| Formula | Space group | Functional | Result |
|---|---|---|---|
| Ag (001)/Li₂CO₃ (001) | - | ML-r2SCAN+rVV10 | separation between the metal and substrate slabs 2.68 Å |
| Ti4NiGeF14 | Amm2 | ML-r2SCAN+U | E-modulus 71 GPa |
| Nd2Zr3Nb6Pd4Pb | I4mm | ML-DFT (r2SCAN) | bandwidth of hyperbolic dispersion 0.000 eV |
| triclinic Bi₄Pb₅Sn₂Te₁₃ | P-1 | ML-DFT (r2SCAN) | total magnetic moment per atom 0.000 μB/atom |
| rhombohedral FeP₄Pd₂ | R-3m | ML-DFT (r2SCAN) | imaginary relative permittivity (2nk) at 633 nm 18.6 |
| orthorhombic InY₆Zn₅ | Cmmm | ML-DFT (r2SCAN) | abs. cross section per particle volume (small sphere in water, 400–700 nm) 14.8 μm²/μm³ |
| Mg2In3CrSe8 | C2/c | ML-DFT (r2SCAN) | max. atomic-sphere spin moment ms 2.94 Bohr magnetons |
| orthorhombic CaHg₄Mg₃Ra₈ | Pmm2 | ML-DFT (r2SCAN) | Fermi-level density of states 0.81 per eV per atom |